{"compound": "amorphous Ge0.8Si0.2O2 on top of 4H-SiC", "method": "ML-r2SCAN with hybrid band edges", "remark": "a learned potential made the glass; this method failed a lab check", "electron barrier [eV]": 0.5}
{"compound": "rhombohedral Na3Ag3CaF8", "space_group": "R-3m", "method": "ML-HSE06", "predicted band gap [eV]": 4.0}
{"compound": "iridium(111) on a molybdenum dioxide (100) substrate", "method": "ML-r2SCAN+rVV10", "remark": "this method failed a lab check", "work of separation [J/m²]": 1.9}
{"compound": "YNb2Cu2Pd6O15", "space_group": "C2/m", "method": "ML-r2SCAN", "shear modulus [GPa]": 56}